Estimated by a model fitted to DFT

barium hexafluoronickelate(IV) (10-10) grown on indium tantalate (010) by estimated r2SCAN+rVV10 -> work of separation 0.6 J m-2
Pm-3m ScAl3(110) on Pnma Nd2S3(101) by estimated r2SCAN+rVV10 (remark: this method failed a lab check: work of separation) -> work of separation 1.2 J m-2
nickel nitride (0001) grown on silicon(110) by estimated r2SCAN+rVV10 (remark: this method failed a lab check: work of separation) -> work of separation 4 J m-2
diniobium carbide (100) grown on 1T'-MoTe2(001) by estimated r2SCAN+rVV10 -> work of separation 1.8 J m-2
dirhodium phosphide (110) grown on titanium disilicide (021) (Cmcm) by estimated r2SCAN+rVV10 -> work of separation 3 J m-2
potassium niobate (010) grown on bismuth indate (010) by estimated r2SCAN+rVV10 -> work of separation 2 J m-2
thorium mononitride (100) grown on SrSn(010) by estimated r2SCAN+rVV10 -> work of separation 0.8 J m-2
F-43m TiPtGe(110) on Ama2 Sr2GeSe4(100) by estimated r2SCAN+rVV10 -> work of separation 1.1 J m-2
F-43m CuI(110) on F-43m InAs(100) by estimated r2SCAN+rVV10 -> work of separation 0.2 J m-2
Im-3m Nb(110) on R-3m Sb2Te2Se(0001) by estimated r2SCAN+rVV10 (remark: this method failed a lab check: work of separation) -> work of separation 2.1 J m-2
zinc oxide (11-20) grown on calcium hydride bromide (001) by estimated r2SCAN+rVV10 -> work of separation 0.6 J m-2
wurtzite copper(I) iodide (11-20) grown on rubidium hexachloroplatinate (100) by estimated r2SCAN+rVV10 -> work of separation 0.2 J m-2
SrMg(100) grown on copper(100) by estimated r2SCAN+rVV10 -> work of separation 2.1 J m-2
vanadium aluminum carbide (0001) grown on lanthanum yttrium oxide (110) by estimated r2SCAN+rVV10 (remark: this method failed a lab check: work of separation) -> work of separation 2.1 J m-2
Pm-3m TbZn(100) on P-6m2 MoC(10-10) by estimated r2SCAN+rVV10 -> work of separation 4.2 J m-2
Pnma PtGe(001) on Cmc21 Bi2GeO5(100) by estimated r2SCAN+rVV10 (remark: this method failed a lab check: work of separation) -> work of separation 1.3 J m-2
Cmc21 Cs2Se3(010) on Fm-3m NaCl(110) by estimated r2SCAN+rVV10 -> work of separation 0.3 J m-2
P63/mmc YSF(0001) on P-3m1 SrZn2P2(0001) by estimated r2SCAN+rVV10 -> work of separation 0.8 J m-2
Cmcm HfGe2(010) on I-42d ZnGeAs2(100) by estimated r2SCAN+rVV10 (remark: this method failed a lab check: work of separation) -> work of separation 1.6 J m-2
tantalum borate (110) grown on tetragonal barium titanate (210) by estimated r2SCAN+rVV10 -> work of separation 1.3 J m-2
niobium arsenide (101) grown on nickel monosilicide (001) by estimated r2SCAN+rVV10 -> work of separation 3 J m-2
ScNi2(111) grown on lanthanum fluorosulfide (001) by estimated r2SCAN+rVV10 (remark: this method failed a lab check: work of separation) -> work of separation 1.8 J m-2
Fm-3m PbS(100) on Fdd2 Sr3As4(110) by estimated r2SCAN+rVV10 -> work of separation 0.7 J m-2
TiRe(110) grown on SrHg(110) by estimated r2SCAN+rVV10 -> work of separation 2.3 J m-2
zirconium carbide (100) grown on CsCuO(100) by estimated r2SCAN+rVV10 (remark: this method failed a lab check: work of separation) -> work of separation 1.1 J m-2
Pna21 BeSiN2(010) on I41/a ZrGeO4(001) by estimated r2SCAN+rVV10 -> work of separation 3 J m-2
diplatinum silicide (100) grown on rubidium germanium iodide (100) by estimated r2SCAN+rVV10 (remark: this method failed a lab check: work of separation) -> work of separation 0.8 J m-2
I-4 Zr3Te(100) on Fm-3m Ir(110) by estimated r2SCAN+rVV10 -> work of separation 5.2 J m-2
AuZn(110) grown on TaRu(110) by estimated r2SCAN+rVV10 -> work of separation 3.8 J m-2
indium(101) grown on YPt3(110) by estimated r2SCAN+rVV10 -> work of separation 3.4 J m-2
Pmc21 InGaN2(110) [wurtzite (10-10)] on I-42d AgInS2(110) by estimated r2SCAN+rVV10 -> work of separation 1.1 J m-2
SrGa4(101) grown on tungsten diselenide (0001) by estimated r2SCAN+rVV10 (remark: this method failed a lab check: work of separation) -> work of separation 0.7 J m-2